the (101) Be2GaGeHfN5 surface [P21] was studied in ML-DFT-r2SCAN, where its VBM depth below vacuum equals 5.55 eV.

Within ML-r2SCAN+rVV10, the (100) surface of Cu2ZnSiS4 [C2/m] is found to have a VBM depth below vacuum of 4.99 eV.

Within ML-DFT-r2SCAN, the (100) Tb2O(SO3)2 surface [P42/ncm] (remark: 4f levels left out) is found to have a VBM depth below vacuum of 6.82 eV.

the (112) BeZnSe2 surface [P-4m2] was studied in ML-r2SCAN+rVV10, where its VBM depth below vacuum equals 6.12 eV.

Within ML-DFT-r2SCAN, the (110) Y2ThSiON4 surface [Cmc21] is found to have a VBM depth below vacuum of 4.24 eV.

the (100) Tl2TeSe2 surface [C2/m] was studied in ML-r2SCAN+rVV10, where its VBM depth below vacuum equals 4.50 eV.

The (100) surface of GeSeS [P21/c] was studied in ML-r2SCAN+rVV10, where its VBM depth below vacuum equals 6.33 eV.

The (101) surface of Pd2IClF2 [Fmm2] was studied in ML-r2SCAN+rVV10, where its VBM depth below vacuum equals 6.32 eV.